Estimates for ideal, clean interfaces

hexagonal NbN(10-10)/orthorhombic Nb<sub>2</sub>B<sub>3</sub>(010) junction | estimated r2SCAN+rVV10 | work of separation per unit area: 3.65 J/m^2